Estimates, from a fitted model

Columns: ML-estimated C_11 [GPa]; ML-estimated linear thermal expansion coefficient [10⁻⁶/K]
Eu2PBr0.75F0.25 is 90 20
europous bromide (EuBr2) is 51 24
MoO is 360 7.2
O2Sb0.02Ti0.98 is 290 7.0
Rh0.15Ni1.85MnSn (Fm-3m, No. 225) is 160 14
EuSnCl6 is 27 25
Bi0.94Sb0.06 is 66 14
Eu3MgSe4 is 100 13
Er2Pb2S7 is 100 13
Zr3NiGe3 is 250 10
LaAu0.947Sb1.7Sn0.3 is 120 15
B2 YPd is 130 15
Nb0.98Tm0.02Si2 is 370 9
Ga3Sn (Pm-3m, No. 221) is 65 25
Ce0.77Y0.23 (R-3m, No. 166) is 33 7.5
CeRu1.2Fe2.8Sb12 is 180 12
LaCu is 65 15
MgBrF is 100 20
Si3Sb2.77Te4.23 is 54 13
Sr9Be2In4O17 is 170 12
InCu4P5 is 140 11
Li6ZnCl8 is 43 42
Zn0.74Fe0.18Mg0.08Al1.6915Ga0.2985O4 is 290 6.6
Cr0.43Fe1.57O3 (R-3c, No. 167) is 330 9
Zn0.7Ru0.3 is 210 13
NbHfV is 160 7.4
Al0.776Ga0.024Co6.32W0.88 is 280 11
Mg0.28Ta0.72SnO3 is 130 8
Ce3Pt is 56 12
Al0.45Sc0.55N is 360 7.2
Cu1.458Mn0.972Fe0.47Ca0.12Al1.98Si3O12 is 300 4.4
AgRbI2 (I4/mcm, No. 140) is 24 34